Estimates for ideal, clean interfaces

Hf(0001) (P63/mmc) on Ba2OTe(001) (P4/nmm)
functional: ML-predicted r²SCAN+rVV10
remark: this method failed a lab check: work of separation
work of separation (WoS): 0.92 J/m^2